Surrogate-model predictions

Pnma Ni3B(010) on Pm-3m AuZn(110) was studied in estimated r²SCAN+rVV10, where its work of separation equals 3.8 J/m².

Within estimated r²SCAN+rVV10, a film of ZrRh3(100) (Pm-3m) on Ru5Si3(110) (Pbam) is found to have a work of separation of 4.4 J/m².

Within estimated r²SCAN+rVV10, a film of NiTe2(0001) (P-3m1) on ThOS(001) (P4/nmm) (remark: this method failed a lab check: work of separation) is found to have a work of separation of 0.4 J/m².

Within estimated r²SCAN+rVV10, Fm-3m Al(110) on Pm-3m HoTl(110) is found to have a work of separation of 1.9 J/m².

Within estimated r²SCAN+rVV10, a film of NbAs(101) (I41md) on CaTi2O4(001) (Cmcm) is found to have a work of separation of 1.9 J/m².

Within estimated r²SCAN+rVV10, a film of Al2O3(100) (C2/m) on CuSbS2(001) (Pnma) is found to have a work of separation of 0.4 J/m².

Within estimated r²SCAN+rVV10, a film of Ni3Ge(110) (Pm-3m) on ZnTe(110) (F-43m) (remark: this method failed a lab check: work of separation) is found to have a work of separation of 2.2 J/m².

a film of V5Si3(110) (I4/mcm) on CdSnP2(110) (I-42d) was studied in estimated r²SCAN+rVV10 (remark: this method failed a lab check: work of separation), where its work of separation equals 2.9 J/m².